Estimated by a model fitted to DFT

Within ML-HSE06, a complex of a native N interstitial and a Sr-for-Ga substitution (N$_{i}$–Sr$_{Ga}$) in wurtzite GaN (P6$_3$mc, No. 186) (remark: shallow levels aren't counted) is found to have an E(0/-1) - E$_{VBM}$ of 2.46 eV.

A complex of a vanadium-for-Si substitution and a Sn-for-C substitution in 4H-SiC was studied in ML-predicted HSE06 (remark: shallow levels aren't counted), where its E$_{CBM}$ - E(0/-1) equals 0.93 eV.

Within ML-predicted HSE06, a complex of a P-for-Hf substitution and a Be-for-Hf substitution (PHf–BeHf) in m-HfO$_2$ (remark: shallow levels aren't counted) is found to have an E(+1/-1) - E$_{VBM}$ of 1.37 eV.

Within estimated r2SCAN, Bi migration by the interstitial mechanism in Al2O3 (R-3c) (corundum, charge -1) is found to have a migration barrier of 1.36 eV.

A complex of an interstitial Cu atom and a Te-for-O substitution (Cu$_{i}$–Te$_{O}$) in sinoite (Si$_2$N$_2$O) was studied in ML-HSE06 (remark: shallow levels aren't counted), where its E(-1/-3) - E$_{VBM}$ equals 6.61 eV.

Within ML-predicted HSE06, Zn on Si's site next to a vacancy of Si in alpha-quartz SiO2 (P3221) is found to have an E$_b$ (positive if bound) for Zn$_{Si}^{-2}$ + V$_{Si}^{-4}$ -> (Zn$_{Si}$-V$_{Si}$)$^{-6}$ of -2.85 eV.

Within ML-estimated HSE06, a complex of a Hf-for-Zr substitution and a Be-for-Zr substitution (HfZr–BeZr) in m-ZrO$_2$ is found to have an E$_b$ (positive if bound) for Be$_{Zr}^{+1}$ + Hf$_{Zr}^{0}$ -> (Be$_{Zr}$-Hf$_{Zr}$)$^{+1}$ of 0.07 eV.

Cd migration by the interstitial mechanism in La2O3 (P-3m1) (hexagonal, charge 0) was studied in estimated HSE06, where its migration barrier equals 0.7 eV.

C on Se's site next to Fe on Zn's site in zinc-blende ZnSe (F-43m) was studied in ML-predicted HSE06 (remark: shallow levels aren't counted), where its E$_{CBM}$ - E(0/-1) equals 1.69 eV.

Within ML-HSE06, a complex of an interstitial N atom and a substitutional Al atom (N$_{i}$–Al$_{C}$) in cubic diamond (C) (remark: shallow levels aren't counted) is found to have an E(+2/+1) - E$_{VBM}$ of 0.08 eV.

Al on B's site next to Y on B's site in h-BN (P63/mmc) was studied in ML-predicted HSE06, where its E$_b$ (positive if bound) for Al$_{B}^{-2}$ + Y$_{B}^{0}$ -> (Al$_{B}$-Y$_{B}$)$^{-2}$ equals 1.01 eV.

A complex of a Ta-for-W substitution and a Cu-for-W substitution (TaW–CuW) in tungstenite (WS$_2$) (P6$_3$/mmc, No. 194) was studied in estimated HSE06 (remark: shallow levels aren't counted), where its E(-1/-2) - E$_{VBM}$ equals 0.71 eV.

Within ML-estimated HSE06, Mn on Al's site next to Ti on Al's site in wurtzite AlN (P63mc) (remark: shallow levels aren't counted) is found to have an E(-1/-2) - E$_{VBM}$ of 5.53 eV.

Hf$_{i}$ diffusion in wurtzite BeO (charge state +4) was studied in ML-r2SCAN, where its migration barrier equals 2.69 eV.

Within ML-estimated HSE06, Fe$_{i}$ diffusion in bixbyite Sc$_2$O$_3$ (charge state +3) is found to have a migration barrier of 1.57 eV.

A complex of a native O interstitial and a Ca-for-In substitution (O$_{i}$–Ca$_{In}$) in bixbyite In$_2$O$_3$ was studied in ML-estimated HSE06, where its E$_b$ (positive if bound) for neutral pair from neutral constituents equals 1.51 eV.